Surrogate-model predictions for known or invented materials (not first-principles results).

Task: estimate the ML-HSE06 + SOC result for the In₀.₂₅Al₀.₆₈₇₅Ga₀.₀₆₂₅P/Al₀.₀₆₂₅Ga₀.₉₃₇₅As heterojunction, (001) orientation, at the in-plane lattice constant of AlAs₀.₂₅P₀.₇₅ (remark: this method failed a lab check).
Answer: VBO (In₀.₂₅Al₀.₆₈₇₅Ga₀.₀₆₂₅P relative to Al₀.₀₆₂₅Ga₀.₉₃₇₅As) -0.95 eV

Task: estimate the ML-DFT-r2SCAN result for Ba3MgTe4 in P2/c.
Answer: ion-clamped dielectric constant (r²SCAN) 5.93

Q: What does ML-DFT-r2SCAN give for BaPd₂Y in P1̄?
A: The K0 is 47.1 GPa.

Q: What does ML-r2SCAN with HSE06 band edges give for a H interstitial defect (Hᵢ) in BNa₂O₃Rb in Pmmn (at the chemical potential limit most favorable to the defect) (remark: further charges may be stable)?
A: The E_form (EF at midgap) is 1.55 eV.